Formula  Symmetry  System  Functional  Remark  Result
AcRe2O8Br  C2/m, #12  -  ML-HSE  -  optical dielectric constant 2.87
As31S69 glass  -  -  ML-r2SCAN+D3  a learned potential made the glass  predicted band gap E_g excluding band-tail states 2.14 eV
CaY2Mg4Au2  Cmmm, #65  (170) surface  ML-r²SCAN  -  work function 3.21 eV
P4CN  C2/m  (111) surface  ML-r²SCAN  -  work function 4.88 eV
α-Al(100) on top of trigonal BaMg2Sb2(0001)  -  -  ML-r2SCAN+rVV10 with HSE06 band edges  this method failed a lab check  n-type barrier height 0.54 eV
Sr9Y2O12  P-3m1  -  ML-r²SCAN  -  bulk modulus B 99 GPa
SnGeAs2  I-42d, #122  -  ML-r²SCAN  -  ρ(300 K) 42.4 micro-ohm cm
F-43m ZnS(110) on I4/mmm Na2HgO2(001)  -  -  ML-r2SCAN+rVV10 with HSE06 band edges  -  valence-band edge of ZnS above that of Na2HgO2 -1.30 eV
Sc4Ru3Cu  P4/mmm, #123  -  ML-r²SCAN  -  shear modulus 58 GPa
Ti4BN2  C2/m, #12  (001) surface  an ML model of the study of adsorption in HSE06+D4 (starting from r2SCAN's structures)  -  hydrogen adsorption energy E_ads at the HSE06-D4 level -1.64 eV
Sr2ScSbO6  Fm-3m, #225  -  ML-r2SCAN+rVV10  -  bulk modulus B 167 GPa
Cd3BeTe4  I-42m, #121  Al_Be defect  ML-r2SCAN+rVV10 with HSE06 band edges  further charges may be stable  (+/0) thermodynamic transition level above the valence band edge 2.08 eV
Ca3WO6  R-3, #148  Ag_Ca defect, in the growth limit that most favours this defect  ML-r2SCAN with HSE06 band edges  further charges may be stable  E_form (E_F at midgap) 1.14 eV
Mg12Ta3Si9W8Au16  P1, #1  -  ML-r²SCAN  -  bulk modulus B 136 GPa
BaGa4Se7  Cmcm, #63  -  ML-r2SCAN+rVV10  -  valence-band hole effective mass 0.93 m_0
monoclinic YTaO4(001)/orthorhombic Ta3N5(110) heterostructure, fit 3  -  -  ML-r2SCAN+rVV10 with HSE06 band edges  -  valence-band edge of YTaO4 above that of Ta3N5 -2.44 eV
GdSi3  Pm-3m, #221  (310) surface  ML-r²SCAN  -  work function 3.81 eV
Ba2As2S6  P2_1/c, #14  H_S defect  ML-HSE  further charges may be stable  (+/0) thermodynamic transition level above the valence band edge 1.58 eV
GaIn3P4  P-43m  interstitial In  ML-HSE  further charges may be stable  (+/0) thermodynamic transition level above the valence band edge 1.58 eV
body-centered cubic Sr  -  dilute-limit Co incorporation  ML-r²SCAN  -  ΔH_sol (elemental solute reference) 1.41 eV
cubic Co2MnSi(110)/orthorhombic CoGe2(110) interface  -  -  ML-r2SCAN+rVV10  this method failed a lab check  ideal work of separation 3.40 J/m2
In0.0625Al0.9375As0.625Sb0.375/In0.125Al0.625Ga0.25As0.5Sb0.5 on InP(001)  -  -  ML-HSE06 with spin–orbit coupling  this method failed a lab check  conduction-band edge of In0.125Al0.625Ga0.25As0.5Sb0.5 above that of In0.0625Al0.9375As0.625Sb0.375 0.15 eV
cubic ScB12(100)/cubic SrS(100) interface  -  -  ML-r2SCAN+rVV10  this method failed a lab check  ideal work of separation 0.96 J/m2
PbCoF2  R-3m, #166  -  ML-r2SCAN+U+rVV10  -  formation energy from the elements -1.59 eV/atom